Rough figures, taken from calculations and perturbed at random

Task: estimate the approximate HSE06 result for an oxygen interstitial defect neighboring selenium on a lattice site in Si.
Answer: binding energy of the complex for (Se_Si–O_i)^{+} from Se_Si^{+} + O_i^{0} (> 0 is attractive) 0.26 eV

Q: What does approximate HSE06 give for indium on the gallium site neighboring calcium on the gallium site in Ga1 N1?
A: The binding energy of the complex for (Ca_Ga–In_Ga)^{0} from Ca_Ga^{0} + In_Ga^{0} (> 0 is attractive) is 0.23 eV.

Task: estimate the approximate HSE06 result for magnesium on the hafnium site neighboring aluminum on the zirconium site in Hf1 O4 Zr1 (Pc) (an ordered alloy) (remark: the host may rearrange around Al_Zr–Mg_Hf(0); Al_Zr–Mg_Hf can rearrange into a lower defect; the host may rearrange around Mg_Hf(0)).
Answer: binding energy of the complex for (Al_Zr–Mg_Hf)^{0} from Al_Zr^{0} + Mg_Hf^{0} (> 0 is attractive) 1.34 eV

Task: estimate the approximate HSE06 result for titanium on the zirconium site neighboring germanium on the zirconium site in monoclinic ZrO2 (P21/c).
Answer: binding energy of the complex for (Ge_Zr–Ti_Zr)^{3-} from Ge_Zr^{2-} + Ti_Zr^{-} (> 0 is attractive) -0.25 eV

Task: estimate the approximate HSE06 result for a magnesium-site vacancy neighboring lithium on the magnesium site in Mg1 O1.
Answer: binding energy of the complex for (Li_Mg–V_Mg)^{-} from Li_Mg^{-} + V_Mg^{0} (> 0 is attractive) 0.16 eV

Task: estimate the approximate HSE06 result for silicon on the gallium site neighboring carbon on the arsenic site in CuAu-I ordered InGaAs2 (an ordered alloy) (remark: C_As–Si_Ga(0) can rearrange into a lower defect).
Answer: binding energy of the complex for neutral defects (> 0 is attractive) 0.86 eV

Task: estimate the approximate HSE06 result for Mg on B's site next to interstitial H in h-BN (P63/mmc).
Answer: binding energy of the complex for (Mg_B–H_i)^{2-} from Mg_B^{-} + H_i^{-} (> 0 is attractive) -0.34 eV

Q: What does approximate HSE06 give for a monovacancy neighboring silicon on a lattice site in C (Fd-3m)?
A: The binding energy of the complex for (Si_C–V_C)^{0} from Si_C^{0} + V_C^{0} (> 0 is attractive) is 4.98 eV.

Q: What does approximate HSE06 give for an oxygen-site vacancy neighboring iron on the titanium site in tetragonal SrTiO3 (I4/mcm) (remark: sensitive to the host's soft mode; the perfect host can distort, which the reference lacks)?
A: The binding energy of the complex for (Fe_Ti–V_O)^{3+} from Fe_Ti^{+} + V_O^{2+} (> 0 is attractive) is 0.27 eV.

Task: estimate the approximate HSE06 result for tungsten on the molybdenum site neighboring fluorine on the sulfur site in molybdenite (MoS2) (P63/mmc).
Answer: binding energy of the complex for Fermi level in the middle of the gap (> 0 is attractive) 0.09 eV

Q: What does approximate HSE06 give for vanadium on the silicon site neighboring silicon on the carbon site in 4H-SiC?
A: The binding energy of the complex for (Si_C–vanadium_Si)^{0} from Si_C^{0} + vanadium_Si^{0} (> 0 is attractive) is 0.62 eV.

Q: What does approximate HSE06 give for selenium on the arsenic site neighboring copper on the gallium site in As1 Ga1?
A: The binding energy of the complex for neutral defects (> 0 is attractive) is 1.48 eV.